| Crystal | Space group | Theory | Onset of direct absorption at 10 per μm [eV] |
|---|---|---|---|
| Rb₃GaF₆ | C2/m | ML-r2SCAN+U shifted to the HSE06 gap | 9.22 |
| In2GeTe4 | I-4 | ML-r2SCAN+rVV10 shifted to the HSE06 gap | 1.63 |